Predictions of a model fitted to DFT for known or invented materials.

When C9H9NNaO7PS in P-1 is calculated with ML-HSE, the formation energy is -0.6 eV/atom.